Neural-network predictions for possibly hypothetical materials:

Calculations on Sc2Pt3Cu4 [C2/m] with ML-r²SCAN yield a ħω_p of 4.20 eV.
Calculations on LaMgNiGa [Amm2] with ML-r²SCAN yield a ħω_p of 3.13 eV.
With ML-r²SCAN, we obtain for TiTa3W4 [R32] a ħω_p of 6.10 eV.
Calculations on Ba12Sr6Al15Ge2B [I-4] with ML-r²SCAN yield a ħω_p of 1.11 eV.
With ML-r²SCAN, we obtain for LuZn2Ni5Sn3 [Fmmm] a ħω_p of 3.97 eV.
Calculations on SbRe2O6 [C2/c] with ML-r²SCAN yield a ħω_p of 2.24 eV.
Calculations on Zr4PdC2Sb [P-6m2] with ML-r²SCAN yield a ħω_p of 3.57 eV.
Calculations on DyNi4In [F-43m] with ML-r²SCAN yield a ħω_p of 3.18 eV.
Calculations on Th2ZrSnSb2Au3S3 [Immm] with ML-r²SCAN yield a ħω_p of 3.19 eV.
Calculations on Zn2PtGa2 [Cmc2_1] with ML-r²SCAN yield a ħω_p of 5.49 eV.
Calculations on Ti2W3B6 [Cmmm] with ML-r²SCAN yield a ħω_p of 4.71 eV.
With ML-r²SCAN, we obtain for HfMgGaFe2Rh2 [F-43m] a r2SCAN plasma frequency of 2.98 eV.
Calculations on Ce3NbVGe6Rh7 [I4/mmm] with ML-r²SCAN yield a ħω_p of 2.09 eV.
With ML-r²SCAN, we obtain for Ba2KCd3O7 [Pmmm] a ħω_p of 2.29 eV.
Calculations on RhW [P4/nmm] with ML-r²SCAN yield a ħω_p of 6.61 eV.
Calculations on LaPrNdGaGePd [P4/nmm] with ML-r²SCAN, from the Fermi surface yield an average unscreened plasma frequency of 2.38 eV.
With ML-r²SCAN, we obtain for SiRhPdIn [F-43m] a ħω_p of 6.37 eV.
With ML-r²SCAN, we obtain for NaCaEuCdH12Os2 [F-43m] a ħω_p of 0.74 eV.
Calculations on CaP2Cu2 [P4/mbm] with ML-r²SCAN yield a ħω_p of 3.59 eV.
Calculations on TaNb3Co2Si4 [Pmm2] with ML-r²SCAN yield a ħω_p of 2.03 eV.
Calculations on Ca2Pd3In6 [P-62m] with ML-r²SCAN yield a ħω_p of 4.30 eV.
With ML-r²SCAN, we obtain for GaNi9Si2 [P4/mmm] a ħω_p of 2.29 eV.
With ML-r²SCAN, we obtain for AuInGe [P4_2/mmc] a ħω_p of 6.43 eV.
Calculations on Mn2CuRh6 [Fmmm] with ML-r²SCAN yield a ħω_p of 3.70 eV.
Calculations on Zr2CrGe2C [Cm] with ML-r²SCAN yield a ħω_p of 2.22 eV.
Calculations on DyGaHf4 [Pbam] with ML-r²SCAN yield a r2SCAN plasma frequency of 2.53 eV.
With ML-r²SCAN, we obtain for Hf9Zr5Ti6N10 [C2/m] a r2SCAN plasma frequency of 2.53 eV.
With ML-r²SCAN+rVV10, we obtain for Ta2Te [P4/nmm] a ħω_p of 2.45 eV.
With ML-r²SCAN, we obtain for Pr2CoCu2Ni14 [P1] a ħω_p of 2.88 eV.
With ML-r²SCAN, from the Fermi surface, we obtain for LiAg6Cd [P4/mmm] an average unscreened plasma frequency of 7.70 eV.
Calculations on Sr3TiAs4Pt4W [Pmmm] with ML-r²SCAN yield a ħω_p of 2.60 eV.
With ML-r²SCAN, we obtain for Y2Cu4InGa3 [P-4m2] a ħω_p of 5.73 eV.